Estimated by a model fitted to DFT

Pb(111) in contact with Si-terminated Mo3Si(110) by surrogate r2SCAN+rVV10 (remark: this method has passed no lab check, and failed one on pairs that react) -> reversible work per unit area to separate the interface into two free surfaces 1.28 J/m²
In(101)/Ni3Si(111) by surrogate r2SCAN+rVV10 -> work per unit area to separate the interface into two free surfaces 2.33 J/m²
F-43m ZnS(100) on P4/nmm LaCuOSe(101) by surrogate r2SCAN+rVV10 -> work per unit area to separate the interface into two free surfaces 0.99 J/m²
P63/mmc Pt2Si3(10-10) on Im-3m Na(100) by surrogate r2SCAN+rVV10 -> work per unit area to separate the interface into two free surfaces 1.42 J/m²
Ni(111)/Ca4Bi2O(001) by surrogate r2SCAN+rVV10 (remark: this method failed a lab check: work of separation) -> work per unit area to separate the interface into two free surfaces 1.65 J/m²
Ba2PdF6(100)/GaSb(100) by surrogate r2SCAN+rVV10 -> work per unit area to separate the interface into two free surfaces 0.97 J/m²
LaPt2(100)/TiC(100) by surrogate r2SCAN+rVV10 -> work per unit area to separate the interface into two free surfaces 2.29 J/m²
cubic La(111)/AlNbO4(20-1) by surrogate r2SCAN+rVV10 (remark: this method failed a lab check: work of separation) -> work per unit area to separate the interface into two free surfaces 2.27 J/m²
Cmce BaB2Se6(001) on P-4m2 AlGaAs2(100) [zincblende (110)] by surrogate r2SCAN+rVV10 -> work per unit area to separate the interface into two free surfaces 0.31 J/m²
Pt2Ge3(100)/YB4(110) by surrogate r2SCAN+rVV10 -> work per unit area to separate the interface into two free surfaces 3.07 J/m²
W2B(211)/Zr5Al3C(10-10) by surrogate r2SCAN+rVV10 -> work per unit area to separate the interface into two free surfaces 4.21 J/m²
ZrRh3(111)/ZnF2(101) by surrogate r2SCAN+rVV10 (remark: this method failed a lab check: work of separation) -> work per unit area to separate the interface into two free surfaces 1.53 J/m²